Learned estimates of DFT results (not first-principles results)

Crystal & Symmetry & Theory & Hole mass [m_e] \\
\hline
triclinic KGaCoSbHCl & P-1 & ML-DFT (r2SCAN) & 1.10 \\
triclinic Cd16Ga7FeSb8O48 & P-1 & ML-DFT (r2SCAN) & 7.3 \\
monoclinic LaAg2O4 & C2/c & ML-DFT (r2SCAN) & 8.4 \\
Na8Li3Ag21S16 & Cc & ML-r2SCAN+rVV10 & 1.22 \\
triclinic (C4H4N2)(C6H2O4Br2) & P-1 & ML-r2SCAN+rVV10 & 4.9 \\
tetragonal Ba3AlN3 & P4/mmm & ML-DFT (r2SCAN) & 1.00 \\
monoclinic CsAgZrTe3 & P21/m & ML-r2SCAN+rVV10 & 0.51 \\
orthorhombic ordered K3OI0.5Cl0.5 & Cmmm & ML-r2SCAN+rVV10 & 2.07 \\
cubic MnPAsO6 & F-43m & ML-r2SCAN+U & 5.1 \\
orthorhombic LiCrVO4 & Imma & ML-r2SCAN+U & 3.7 \\
monoclinic Li2Pb3PuSe6 & C2/m & ML-DFT (r2SCAN) & 0.68 \\
orthorhombic SrCa2MgF8 & Pmmm & ML-DFT (r2SCAN) & 4.9 \\
Li4Tl2Mo2OsCl18 & R3 & ML-r2SCAN+rVV10 & 7.1 \\
triclinic Ca6Mn3F20 & P1 & ML-DFT (r2SCAN) & 31.3 \\
cubic Ba2MgIrO6 & Fm-3m & ML-DFT (r2SCAN) & 2.34 \\
Cs2LiBiF6 & Fm-3m & ML-DFT (r2SCAN) & 3.5 \\
tetragonal Rb2VBr6 & I4/mmm & ML-r2SCAN+U+rVV10 & 1.88 \\
triclinic Mg3Mn3N5 & P-1 & ML-DFT (r2SCAN) & 2.40 \\
monoclinic RaU(PO4)2 & C2/c & ML-r2SCAN+U & 30.4 \\
monoclinic NaPbAlI6 & P2/c & ML-DFT (r2SCAN) & 2.46 \\
monoclinic ZnNiP4O12 & C2/c & ML-r2SCAN+U & 9.3 \\
monoclinic SrBeScBO5 & Cm & ML-DFT (r2SCAN) & 1.92 \\
Al4InB4As7S6 & P1 & ML-r2SCAN+rVV10 & 0.76 \\
AgRhCl4 & C2/m & ML-r2SCAN+rVV10 & 2.11 \\